Rough figures, taken from calculations and perturbed at random.

Using approximate r2SCAN+rVV10, we find that the work of separation for TiSi(110) with an Au(001) overlayer is 2.63 J/m².
The approximate r2SCAN+rVV10 number for the work of separation of Fm-3m MgO(100) on C2/c Bi2Se3O10(11-1) is about 0.2 J/m².
The approximate r2SCAN+rVV10 value of the work of separation for P63mc GaN(10-10) on P63/mmc K3Bi(0001) is 0.95 J/m².
According to approximate r2SCAN+rVV10, the work of separation for Cmcm CaPtO3(110) on F-43m ZnTe(110) equals about 0.9 J/m².
What does approximate r2SCAN+rVV10 give for the work of separation of I41/amd Mo2N(101) on Fm-3m Mg2Ge(110) (remark: this method failed a lab check: work of separation)? about 3.1 J/m².
Q: What is the approximate r2SCAN+rVV10 work of separation for I4/mmm In(001) on R-3 BaSnF6(10-10) (remark: this method failed a lab check: work of separation)? A: 0.26 J/m².
Evaluating the work of separation for Pnma Ni2Si(001) on P21/c As2Se3(010) (remark: this method failed a lab check: work of separation) with approximate r2SCAN+rVV10 gives about 0.79 J/m².
Within approximate r2SCAN+rVV10, the work of separation for R3m NiS(02-21) on Pn-3m SiC2N4(110) (remark: this method failed a lab check: work of separation) comes to about 0.4 J/m².
For reference, the approximate r2SCAN+rVV10 work of separation for Pa-3 MgSe2(110) on P-3m1 PtS2(0001) is about 0.1 J/m².
For V-ended V2AlC(0001) with a K(110) overlayer, we find the approximate r2SCAN+rVV10 work of separation to be 1.5 J/m².
Modelling I4/mmm TaNi2(001) on P42/mnm IrO2(110) with approximate r2SCAN+rVV10, one finds that the work of separation is about 4.38 J/m².
We report the approximate r2SCAN+rVV10 work of separation for ZnAl2O4(001) with a W(110) overlayer (remark: this method failed a lab check: a work of adhesion's change between two substrates) as 0.7 J/m².
Q: What is the approximate r2SCAN+rVV10 work of separation for P4/mmm NbIr(101) on R-3c Al2O3(0001) (remark: this method failed a lab check: work of separation)? A: 2.1 J/m².
If approximate r2SCAN+rVV10 is used for I-42m V3S(110) on I-42d AgInTe2(001) (remark: this method failed a lab check: work of separation), the resulting work of separation is about 1.35 J/m².
Within approximate r2SCAN+rVV10, the work of separation for P4/mmm TiAl(110) on P4/mmm MnIr(112) comes to 4.22 J/m².
Turning to Pm-3m NbIr3(100) on I-42m Cu2CdSnS4(001) (remark: this method failed a lab check: work of separation), the approximate r2SCAN+rVV10 work of separation amounts to 2.7 J/m².
As for F-43m YNiBi(110) on F-43m AlSb(110), the work of separation with approximate r2SCAN+rVV10 comes out at about 1.93 J/m².
In the approximate r2SCAN+rVV10 description of Pm-3n Mo3Si(111) on P63/mmc Mg(0001), the work of separation is about 2.6 J/m².
